Estimates for ideal, clean interfaces

compound; method; remark; work of interfacial separation [J/m2]
Pm-3n Cr3Si(111)/Fd-3m Ti2C(111) stack; ML-predicted r²SCAN+rVV10; -; 6
P4/mbm Nb3B2(110)/Pnma LaGaO3(001) stack; ML-predicted r²SCAN+rVV10; this method failed a lab check: work of separation; 2.8
Fm-3m Pt(111)/Pm-3m ThRh3(110) stack; ML-predicted r²SCAN+rVV10; -; 4.1
Pm-3m LuPd(110)/P6/mmm YCu5(10-10) stack; ML-predicted r²SCAN+rVV10; -; 2.9